Machine-learning estimates, not calculations

Calculations on ZrSi2(021) covered by HfMo2(110) with ML-predicted r2SCAN+rVV10 yield a separation work of 3.9 J/m2.
With ML-predicted r2SCAN+rVV10, we obtain for cubic CdSe(110) covered by MoP(10-10) (remark: this method failed a lab check: work of separation) a separation work of 0.7 J/m2.
Calculations on P-6m2 WN(0001) on R-3m Ba3As2O8(0001) with ML-predicted r2SCAN+rVV10 (remark: this method failed a lab check: work of separation) yield a separation work of 0.8 J/m2.
With ML-predicted r2SCAN+rVV10, we obtain for Pm-3m HfRu(111) on F-43m GaN(110) (remark: this method failed a lab check: work of separation) a separation work of 2.9 J/m2.
Calculations on hexagonal BN(0001) covered by ZnTe(111)A with ML-predicted r2SCAN+rVV10 yield a separation work of 0.3 J/m2.
With ML-predicted r2SCAN+rVV10, we obtain for SrGa4(112) covered by YSe(100) a separation work of 1 J/m2.
Calculations on P-6m2 LiPd(10-10) on Fm-3m SrO(100) with ML-predicted r2SCAN+rVV10 (remark: this method failed a lab check: work of separation) yield a separation work of 1 J/m2.
Calculations on P63/mmc Co(10-11) on Fm-3m VN(100) with ML-predicted r2SCAN+rVV10 yield a separation work of 2.9 J/m2.
Calculations on La2SiO5(100) covered by RbTmO2(10-14) with ML-predicted r2SCAN+rVV10 yield a separation work of 1.3 J/m2.
Calculations on BeTe(110) covered by PbI2(0001) with ML-predicted r2SCAN+rVV10 yield a separation work of 0.2 J/m2.
Calculations on Mg(0001) in contact with AlN(10−10) (wurtzite type) with ML-predicted r2SCAN+rVV10 (remark: this method failed its lab check) yield an ideal work of separation (W_sep) of 1.5 J/m2.
Calculations on Fdd2 Y3Ge5(001) on I4/mmm Gd2BiO2(001) with ML-predicted r2SCAN+rVV10 yield a separation work of 2 J/m2.
Calculations on LiI(110) covered by cubic ZnS(110) with ML-predicted r2SCAN+rVV10 yield a separation work of 0.3 J/m2.
With ML-predicted r2SCAN+rVV10, we obtain for SrO(100) covered by Sb2Se3(100) a separation work of 0.3 J/m2.
With ML-predicted r2SCAN+rVV10, we obtain for Ru7B3(0001) covered by SiTe2(10-10) a separation work of 3.8 J/m2.
With ML-predicted r2SCAN+rVV10, we obtain for P42/mnm RuO2(100) on Fm-3m BaS(100) (remark: this method failed a lab check: work of separation) a separation work of 0.9 J/m2.